{"formula": "LiTl (100) [Pm-3m]/BaCu2Se2 (100) [Pnma] Schottky contact", "xc": "ML-r2SCAN+rVV10 with HSE06 band edges", "remark": "this method failed a lab check", "Schottky barrier height for electrons [eV]": 0.64}
{"formula": "triclinic Bi14WO24", "sg": "P1", "xc": "ML-DFT-r2SCAN", "ε_s": 35.1}
{"formula": "P4/mmm FePt(100) on Fm-3m GeTe(110)", "xc": "ML-r2SCAN+rVV10 with HSE06 band edges", "remark": "this method failed a lab check", "Schottky barrier height for electrons [eV]": 0.30}
{"formula": "CaAgAs (0001) [P-62m]/NdAlO3 (10-14) [R-3c]", "xc": "ML-r2SCAN+rVV10", "remark": "this method failed a lab check", "work of separation (WoS) [J/m²]": 0.98}
{"formula": "triclinic Y6CI10", "sg": "P-1", "case": "(011) facet, from the bulk band edges", "xc": "ML-DFT-HSE06", "ionization potential (IP) [eV]": 4.14}
{"formula": "a-Be0.8Ti0.2O1.03N0.11 on top of 4H-SiC", "xc": "ML-r2SCAN with hybrid band edges", "remark": "a learned potential made the glass; this method failed a lab check", "conduction-edge offset (Be0.8Ti0.2O1.03N0.11 relative to 4H-SiC) [eV]": 0.31}
{"formula": "V6AuSn", "sg": "Amm2", "xc": "ML-DFT-r2SCAN", "ħω_p [eV]": 1.95}
{"formula": "ScW2B6", "sg": "R-3m", "xc": "ML-DFT-r2SCAN", "average linear thermal expansivity at T = 300 K [×10⁻⁶ K⁻¹]": 5.3}